formula  space group  case  functional  remark  result
Pt(110)/1L-MoS2  -  -  ML-r2SCAN+rVV10 with HSE06 band edges  this method failed a lab check  Schottky barrier Φ_n 0.89 eV
TaFeO4  C2/c  C replacing O (C_O)  ML-r2SCAN with HSE06 band edges  further charges may be stable  (+1/0) charge transition level above the VBM 2.63 eV
ZrU2Se4  C2/m  -  ML-r2SCAN  -  predicted bandgap 0.00 eV
Zn2NiO4  C2/m  -  ML-HSE06  -  predicted bandgap 1.61 eV
MgPd3Au3  P63/m  -  ML-r2SCAN  -  heat of formation -0.34 eV/atom
In0.5Al0.5As0.3125P0.6875/Si0.125Ge0.875 on GaAs(001)  -  -  ML-HSE06 + spin-orbit coupling  this method failed a lab check  hole barrier from the first layer into the second layer -0.99 eV
KEu5C2Cl10  P21/c  -  ML-r2SCAN+rVV10  -  shear modulus 15.7 GPa
CsK7  Fm-3m  (110) surface  ML-r2SCAN  -  vacuum work function 2.21 eV
SrBiVO5  P-1  -  ML-r2SCAN  without LO-TO splitting  highest Γ-point phonon frequency 885 1/cm
interface between Pt3Pb and InP(100)  -  -  ML-r2SCAN with HSE06 band edges  this method failed a lab check  Schottky barrier Φ_n 0.41 eV
Sn(101)/1L-GeS  -  -  ML-r2SCAN+rVV10 with HSE06 band edges  this method failed a lab check  Schottky barrier Φ_n 1.02 eV
Na4MoTiO6  Cm  -  ML-r2SCAN+U  -  shear modulus 64 GPa
LaRhSeS  R3m  S vacancy diffusion, path: the easiest  ML-r2SCAN+rVV10 on a learned potential's paths  -  migration energy barrier 1.58 eV
HfSc2ZnCN  Pmmn  (031) surface  ML-r2SCAN  -  vacuum work function 3.29 eV
Hf2Zr4IrPd  P21/m  -  ML-r2SCAN  -  heat of formation -0.45 eV/atom
LiInO2  Pna21  -  ML-r2SCANh  -  low-frequency dielectric constant 7.5
ZnInAlTe2Se2  P1  at 300 K  ML-r2SCAN+rVV10  -  k_L (no isotope scattering) 5.5 W/m·K
ordered Sc2Se0.5S2.5  C2/m  interstitial H (H_i)  ML-DD-RSH-CAM  further charges may be stable  (+1/0) charge transition level above the VBM 1.25 eV
interface between Re and ZnS(110)  -  -  ML-r2SCAN  -  interfacial energy 1.72 J/m^2
(101) CaScB12 surface  P4/mmm  -  ML-r2SCAN  -  vacuum work function 4.33 eV
R-3m RbSmS2(10-14) on Pmc21 AlGaN2(100) [wurtzite (11-20)]  -  -  ML-r2SCAN+rVV10  this method failed a lab check  work of interfacial separation 1.01 J/m^2
a-Si0.75La0.25O1.68N0.13  -  -  ML-r2SCAN  a learned potential made the glass  energy of formation -2.96 eV/atom
(101) Bi2AsS2 surface  C2/m  from the bulk band edges  ML-r2SCAN+rVV10  -  E_vac − E_VBM 4.65 eV
NbRu5Si4  Amm2  -  ML-r2SCAN  -  bare plasma frequency ω_pl 3.17 eV
Mg5SeS4  R3m  -  ML-G0W0 with spin-orbit coupling  -  predicted bandgap 4.52 eV
LaAl5ReAu  C2/m  -  ML-r2SCAN  -  K_0 105 GPa
Ra2SiO4  P-3m1  -  ML-r2SCAN, quasi-harmonic to first order  -  mean linear thermal expansion coefficient at room temperature from r2SCAN 13.4 ppm/K
Zr(0001) on Ta3N5(110) (pseudobrookite structure)  -  -  ML-r2SCAN+rVV10 with HSE06 band edges  -  Schottky barrier Φ_n 0.25 eV
(201) SrLa3Mg4 surface  Pmmm  -  ML-RPBE  -  N adsorption energy (RPBE) -1.87 eV
V2PoO6  C2/c  -  ML-HSE06  without LO-TO splitting  highest Γ-point phonon frequency 892 1/cm
Zn3CdIn2Sb3  Pmmm  -  ML-r2SCAN+rVV10  -  bare plasma frequency ω_pl 4.90 eV
Sr2Si3O9  P21  Sr migration by the vacancy mechanism, charge: 2, path: the easiest  ML-r2SCAN+U on a learned potential's paths  -  migration energy barrier 1.60 eV